Properties predicted by machine learning for real and hypothetical materials (not calculations)

When amorphous Ga–Te (41 at.% Ga and 59 at.% Te) is calculated with ML-r2SCAN+rVV10 (remark: a learned potential made the glass), the per-atom formation energy is -0.27 eV/atom.
We ran ML-HSE06 with spin-orbit coupling where it matters, averaged at 300 K, over all directions on NaBaBSe3 in #12 (carriers: both) and found that its HSE06 mean hole effective mass mh* is 0.81 m_0.
When amorphous Si-B-Ca-O-N (cation ratio Si:B:Ca = 58:36:6, N/(N+O) = 0.12) is calculated with ML-r2SCAN (remark: a learned potential made the glass), the zero-frequency dielectric constant is 4.58.
When La20Ta8O39 in #1 is calculated with ML-r2SCAN, the predicted E_gap is 0.55 eV.
When Fe7IrB16 in #44 is calculated with ML-r2SCAN, the shear elastic modulus is 188 GPa.
When RaSi4O9 in P-6c2 is calculated with ML-r2SCAN, the ε∞ (r2SCAN) is 2.82.
When NbVC in #156 is calculated with ML-r2SCAN, quasi-harmonic to first order, the mean linear thermal expansion coefficient at 300 K from r2SCAN is 4.9 10⁻⁶/K.
We ran ML-r2SCAN on SiICl2 in #14 and found that its electron effective mass is 1.60 m_0.
We ran ML-r2SCAN on the dilute limit of Si doping in face-centered cubic zinc and found that its heat of solution with respect to the pure elemental solute is 0.87 eV.
When amorphous Mo–Te (24 at.% Mo and 76 at.% Te) is calculated with ML-r2SCAN (remark: a learned potential made the glass), the zero-frequency dielectric constant is 22.3.
When Nd3AgRh3 in C2/m is calculated with ML-r2SCAN, the electrical resistivity at 300 K is 55 micro-ohm cm.
When a 1L MoTe2 channel with a Sc0.9Al0.1O1.5 dielectric is calculated with ML-r2SCAN with hybrid band edges (remark: a learned potential made the glass; this method failed a lab check), the electron barrier height is 2.29 eV.
We ran ML-r2SCAN+rVV10 on Sr5Bi2Te2S6 in #119 and found that its electron effective mass is 0.195 m_0.
When Y5V3N8 in R-3m is calculated with ML-r2SCAN, the predicted E_gap is 0.00 eV.
We ran ML-r2SCAN on Zr4Si5Se in #63 and found that its shear elastic modulus is 88 GPa.
We ran ML-r2SCAN, quasi-harmonic to first order on pyrochlore Gd2Pd2O7 and found that its mean linear thermal expansion coefficient at 300 K from r2SCAN is 7.1 10⁻⁶/K.
When potassium metatitanate in #9 is calculated with ML-r2SCAN+D4, the bulk elastic modulus is 42.6 GPa.
We ran ML-r2SCAN+rVV10 on K2HgSe2 in #12 (remark: without LO-TO splitting) and found that its highest-frequency Γ mode without LO–TO splitting is 256 cm-1.
When amorphous Sc0.45Al0.4Ge0.15Ox is calculated with ML-r2SCAN (remark: a learned potential made the glass), the ΔE_form is -3.18 eV/atom.
We ran ML-r2SCAN+rVV10 with HSE06 band edges on a film of Au(111) on SrF2(111) and found that its n-type SBH is 4.55 eV.
We ran ML-r2SCAN on Y9Mn7CrGaC19 in #186 and found that its bulk elastic modulus is 146 GPa.
We ran ML-r2SCAN on amorphous SiO2/HfO2 with an oxide layer of 75% La and 25% Sc (remark: a learned potential made the glass; this method failed a lab check; the HfO2 is largely crystalline) and found that its ΔVT is -0.540 V.
When Fm-3m Mg2Sn(110) on F-43m BN(110) is calculated with ML-r2SCAN+rVV10 with HSE06 band edges, the valence band offset ΔEv (positive if lower in BN) is 3.30 eV.
When La3GaTe2 in #70 is calculated with ML-r2SCAN, the Drude plasma frequency is 1.23 eV.
We ran an ML model of the study of adsorption in HSE06+D4 (starting from r2SCAN's structures) on the (201) CaGe2O5 surface in #55 and found that its ΔE_ads of F (HSE06-D4) is 1.05 eV.
We ran ML-r2SCAN on CaGe3Se6 in #146 and found that its ε∞ (r2SCAN) is 10.0.
When Y2Ni2In in Immm is calculated with ML-r2SCAN, the electrical resistivity at 300 K is 29.1 micro-ohm cm.
When amorphous Sn67Ga22Ge11 oxide is calculated with ML-r2SCAN (remark: a learned potential made the glass), the zero-frequency dielectric constant is 13.6.
When La2SiO5(100) covered by VB(010) is calculated with ML-r2SCAN+rVV10 (remark: this method failed a lab check), the interface separation energy is 1.64 J/m².
When V(100)/1L h-BN is calculated with ML-r2SCAN+rVV10 with HSE06 band edges (remark: this method failed a lab check), the n-type SBH is 1.99 eV.
We ran ML-r2SCAN on Na6Pb3P4Se16 in #160 and found that its shear elastic modulus is 10.3 GPa.
When the (1-10) La7Ta8AsO8N16 surface in #1 is calculated with ML-r2SCAN, the specific surface energy is 1.45 J/m².